However they are worded, all statements below give machine-learned estimates of the named method's results, not calculations or measurements. Some random noise has been added.

The table lists the surrogate HSE06 neutral-state binding energy for Au occupying one Zn site adjacent to the Au interstitial in ZnS (F-43m) as about 2.24 eV.
Method: surrogate r2SCAN; property: work of separation (relaxed, with the impurity staying on whichever surface gives the lower energy); structure: Ag(001) on MgF2(100) (rutile structure) with 11.9 Zr atoms per square nanometre where the two meet (remark: not checked against measurements); value: 1.07 J/m².
Surrogate HSE06 predicts the binding energy (drop in energy from two distant neutral defects to one neutral pair) for a pair of adjacent defects in BN (P63/mmc) comprising Ta substituting for B and the O-on-N substitution to be 2.08 eV.
Next is a film of Au(001) on baddeleyite-type HfO2(111) with an amount of S equivalent to 1 ML at the interface (remark: not checked against measurements), where surrogate r2SCAN puts the relaxed adhesion energy (work per area to split the interface, minimized over which surface keeps the impurity) at about 0.1 J/m2.
In surrogate r2SCAN, the relaxed separation work (lower of the values for leaving the impurity on the film or on the substrate) associated with the NiAl(110)/rock salt-type HfN(001) boundary decorated with 1/2 ML of H (remark: not checked against measurements) is 0.9 J/m2.
Surrogate HSE06 puts the defect-defect binding energy for BN (F-43m) with As at a site normally held by B sitting right next to Nb at a site normally held by B (remark: all defects neutral) at about 0.8 eV.
If surrogate HSE06 is used for an interstitial Co atom directly beside interstitial Au in Si (Fd-3m), the resulting neutral-pair binding energy (positive when the pair is more stable than its separate neutral parts) is about 1.33 eV.
Checked the surrogate r2SCAN relaxed separation work for Na(110) in contact with SrF2(111) (fluorite structure) across an interface containing Cr at 4.2 atoms per nm² (remark: not checked against measurements) and got about 0.79 J/m².
The value we adopt for the surrogate HSE06 binding energy (neutral pair relative to its separate neutral parts, positive if bound) of a defect pair in La2O3 with a single Ni atom replacing La next to one Ag atom in an interstitial position is 2.4 eV.
For the relaxed separation energy per unit area of an overlayer of Bi(0001) on fluorite-type CoSi2(111) with 3/4 ML of C at the buried interface (remark: this method has passed no lab check, and failed one on pairs that react), surrogate r2SCAN+rVV10 yields 0.86 J/m².
Applied to Zn substituting for Si at the amorphous SiO1.22N0.52/SiGe(001) interface (remark: an idealized interface; a learned potential made the glass), surrogate r2SCAN gives the segregation energy (negative when the best interface site is more stable than a site inside the semiconductor) as about -0.63 eV.
The work of separation (relaxed separated slabs minus the joined interface, per unit area, with the impurity on its preferred side) for Ru(0001) on rock salt-type MgO(110) with a sheet density of 2.4e14 Cl atoms per cm² trapped beneath the film (remark: not checked against measurements), according to surrogate r2SCAN, is about 0.4 J/m2.
Turning to Sn on the C sublattice adjacent to the Hf_i defect in diamond, the surrogate HSE06 pair binding energy (energy of the isolated neutral defects minus that of the neutral pair) amounts to 1.18 eV.
Surrogate r2SCAN interfacial dopant segregation energy for a single Zr interstitial sitting between the Y film and the Si(110) surface (remark: an idealized interface): -3.6 eV.
Q: What is the surrogate r2SCAN work of separation after relaxation for PtCoO2(01-12) (delafossite structure) covered first with S at 0.20 monolayer coverage and then with Au(001) (remark: not checked against measurements)? A: 0.9 J/m².
Estimated segregation energy (energy change on moving the dopant from inside the semiconductor to its most stable interface site) for a substitutional Te atom where Be5Au meets Si(110) (remark: an idealized interface) (surrogate r2SCAN): -1.39 eV.
With the surrogate r2SCAN+rVV10 functional, the interfacial work of separation (both surfaces relaxed, impurity retained by the one that binds it more strongly) for Pb(111) on La2SiO5(100) (X1 oxyorthosilicate structure) with F at a dose of 7.6e14 cm^-2 trapped beneath the film (remark: this method failed a lab check: a work of adhesion's change between two substrates) works out to 1.1 J/m2.
If surrogate HSE06 is used for a pair of adjacent defects in zinc-blende CdTe comprising the C_Cd substitutional defect and substitutional P on the Cd site, the resulting binding energy (cost of moving the two defects far apart, all species neutral) is about 0.69 eV.
